ML estimates:

When amorphous MgO-SiO2-HfO2 (40 mol% SiO2 and 18 mol% HfO2, balance MgO) is calculated with ML-r2SCAN+rVV10 (remark: a learned potential made the glass), the density is 4.20 g/cc.
We ran ML-r²SCAN on amorphous Fe52Co20B28 (remark: a learned potential made the glass) and found that its density is 7.45 g/cc.